{"compound": "monoclinic CsScI₄(1 1 0) surface", "space_group": "No. 15", "method": "ML-r²SCAN+rVV10", "ionization potential [eV]": 5.9}
{"compound": "monoclinic MnHO₃(1 0 1̄) surface", "space_group": "No. 15", "method": "ML-DFT (r2SCAN)", "ionization potential [eV]": 7.4}
{"compound": "PbTiO3", "space_group": "P4/nmm", "system": "(001) surface", "method": "ML-DFT (r2SCAN)", "ionization potential [eV]": 4.8}
{"compound": "orthorhombic Nd₄SbO₄I(1 3 1) surface", "space_group": "No. 65", "method": "ML-r²SCAN+D4", "remark": "4f levels left out", "ionization potential [eV]": 3.4}
{"compound": "tetragonal AgBiMo₄O₁₄(1 3 0) surface", "space_group": "No. 79", "method": "ML-r²SCAN+rVV10", "ionization potential [eV]": 7.3}
{"compound": "tetragonal CsKPdC₂(1 0 0) surface", "space_group": "No. 92", "method": "ML-r²SCAN+rVV10", "ionization potential [eV]": 2.0}
{"compound": "Cs3BiTe3", "space_group": "P21/m", "system": "(001) surface", "method": "ML-r²SCAN+rVV10", "ionization potential [eV]": 3.8}
{"compound": "MnZn3FeSn3Te4Se4", "space_group": "P-1", "system": "(001) surface", "method": "ML-DFT (r2SCAN)", "ionization potential [eV]": 4.9}
{"compound": "rhombohedral Sr₃CoInO₆(011̄8) surface", "space_group": "No. 167", "method": "ML-r²SCAN+U+rVV10", "ionization potential [eV]": 3.8}
{"compound": "BiAlWO6", "space_group": "Pna21", "system": "(100) surface", "method": "ML-DFT (r2SCAN)", "ionization potential [eV]": 7.0}
{"compound": "monoclinic Sr₃LaScN₄(2 1 2) surface", "space_group": "No. 14", "method": "ML-r²SCAN+rVV10", "ionization potential [eV]": 2.2}
{"compound": "orthorhombic Cs₃RhO₃(1 1 0) surface", "space_group": "No. 63", "method": "ML-r²SCAN+rVV10", "ionization potential [eV]": 1.6}
{"compound": "tetragonal CsCuO(0 0 1) surface", "space_group": "No. 139", "method": "ML-r²SCAN+rVV10", "ionization potential [eV]": 2.5}
{"compound": "orthorhombic AcAlS₃(2 0 1) surface", "space_group": "No. 62", "method": "ML-DFT (r2SCAN)", "ionization potential [eV]": 5.9}
{"compound": "tetragonal Mg₄SiGeC₂N₈(1 0 2) surface", "space_group": "No. 121", "method": "ML-DFT (r2SCAN)", "ionization potential [eV]": 4.8}
{"compound": "monoclinic Mg₃Be₅Zn₉TeSe₁₆(0 0 1) surface", "space_group": "No. 15", "method": "ML-r²SCAN+rVV10", "ionization potential [eV]": 6.0}